Surrogate-model predictions

| crystal | space group | system | functional | pairing energy ((Si_Ga–Cr_i)⁺ formed from Si_Ga⁺ + Cr_i⁰, positive = bound) [eV] |
|---|---|---|---|---|
| InGaZnO4 | P2/m | Si on Ga's site next to interstitial Cr, an ordered alloy | estimated HSE06 | 0.23 |